Approximate values from a learned model for real and hypothetical materials (not simulated directly):

ML-GW (G₀W₀@r2SCAN) run on Sc₂ZrO₅ (space group Cmc2₁) finished: estimated energy gap = 6.8 eV
ML-HSE06 run on Na3Si3O6N3H3·H2O (space group C2) finished: estimated energy gap = 4.9 eV
ML-HSE06 run on CdBe₂N₂ (space group P2/c) finished: estimated energy gap = 2.2 eV
ML-HSE06 run on CsInBr₄ (space group P2₁2₁2₁) finished: estimated energy gap = 4.2 eV
ML-HSE06 run on Li₃Sm₂GdSe₆ (space group R3̄m) (remark: 4f levels left out) finished: estimated energy gap = 2.4 eV
ML-DD-r2SCANH with spin-orbit coupling run on K₂FeGe₂₀Te₄Os (space group Immm) finished: estimated energy gap = 0.6 eV
ML-HSE06 run on Cs₂Ag₂ThSe₄ (space group C2/m) finished: estimated energy gap = 2.0 eV
ML-HSE06 run on Cd₃SbBr₂F (space group Pm) finished: estimated energy gap = 1.0 eV
ML-HSE06+D3 run on SrHgTi2O6 (space group P21) finished: estimated energy gap = 3.5 eV
ML-HSE06 run on RbCu₂Br₃ (space group Pnma) finished: estimated energy gap = 3.3 eV
ML-HSE06 run on CsRbIn₂Sb₈ (space group P2) finished: estimated energy gap = 1.1 eV
ML-HSE06 run on C₁₂H₈Br₂O₂S (space group C2/c) finished: estimated energy gap = 4.1 eV
ML-GW (G₀W₀@r2SCAN) run on RuGaAl (space group Fdd2) finished: estimated energy gap = 0.6 eV
ML-HSE06 run on PrPdSe (space group P6₃mc) (remark: 4f levels left out) finished: estimated energy gap = 0.0 eV
ML-HSE06 run on Ba₂Sr₂SiAs₂P₂ (space group P4̄3n) finished: estimated energy gap = 1.7 eV
ML-HSE06 run on SrCu₄Sn₂ (space group I4/mcm) finished: estimated energy gap = 0.0 eV
ML-DD-r2SCANH with spin-orbit coupling run on Sr₂SmSbO₆ (space group P2₁/c) (remark: 4f levels left out) finished: estimated energy gap = 6.9 eV
ML-HSE06 run on In4Si5Ge19P8 (space group I-42m) finished: estimated energy gap = 0.9 eV
ML-HSE06 run on SiH₂CN₃Cl (space group P6₃/m) finished: estimated energy gap = 5.8 eV
ML-HSE06 run on KHCN4O5 (space group Cc) finished: estimated energy gap = 4.2 eV
ML-HSE06 run on Ag₃UI₂Cl₆ (space group Fmm2) finished: estimated energy gap = 1.0 eV
ML-HSE06 run on GaAlTe₂ (space group Cm) finished: estimated energy gap = 1.6 eV
ML-HSE06 run on Mg₃Se₄ (space group Fd3̄m) finished: estimated energy gap = 1.7 eV
ML-HSE06 run on LiBaB₃Te₆ (space group Cc) finished: estimated energy gap = 2.1 eV
ML-HSE06 run on Sm₃CrGa₈Rh₄O₂₄ (space group R3) (remark: 4f levels left out) finished: estimated energy gap = 3.6 eV
ML-HSE06 run on KGaBiH (space group P3m1) finished: estimated energy gap = 0.5 eV
ML-HSE06 run on Cs₃As₇O₉S₃ (space group C2) finished: estimated energy gap = 3.6 eV
ML-HSE06 run on CoSc₁₆Ge₁₅O₅₆ (space group R3̄m) finished: estimated energy gap = 2.9 eV
ML-HSE06 run on KCr₂SbO₈ (space group C2/m) finished: estimated energy gap = 2.2 eV
ML-HSE06 run on Tl₂Ta₂(HAs₅O₁₆)(AsO₄)₂ (space group P2₁/m) finished: estimated energy gap = 4.6 eV
ML-HSE06 run on Ba₂SrMgOs₂O₉ (space group C2/c) finished: estimated energy gap = 2.4 eV
ML-HSE06 run on MgTa2N4 (space group Cmcm) finished: estimated energy gap = 1.3 eV